- Tl4HgBr6 (space group I-43m): ML-HSE06 predicted band gap 2.87 eV